tetragonal KTeO₄ (No. 88) | ML-r²SCAN | conduction-band effective mass parallel to the ab plane 3.9 m_0